Estimated by a model fitted to DFT

## alpha-aluminium oxide, potassium–silicon complex (K(Al)–Si(O))
estimated HSE06 results
binding energy (positive if they attract) (between neutral defects): 6.66 eV

## monoclinic ordered Hf0.5Zr0.5O2 (Pc, monoclinic), aluminum–calcium complex (Al(Zr)–Ca(Zr)), an ordered alloy
ML-estimated HSE06 results
remark: shallow levels aren't counted
transition level above valence band (0/-1): 1.06 eV

## m-hafnium dioxide, silicon–vacancy complex (Si(O)–Vac(O))
estimated HSE06 results
binding energy (positive if they attract) (Si_O(+2) + v_O(+2) → Si_O–v_O(+4)): 0.66 eV

## SiC (P63mc), Ta migration by the interstitial mechanism, 4H, charge +2
estimated HSE06 results
migration barrier: 2.22 eV

## gallium(III) nitride, calcium–potassium complex (Ca(Ga)–K(Ga))
ML-predicted HSE06 results
binding energy (positive if they attract) (Ca_Ga(0) + K_Ga(0) → Ca_Ga–K_Ga(0)): 0.93 eV

## cubic boron nitride, selenium–silicon complex (Se(N)–Si(N))
ML-estimated HSE06 results
binding energy (positive if they attract) (Se_N(+1) + Si_N(0) → Se_N–Si_N(+1)): 0.2 eV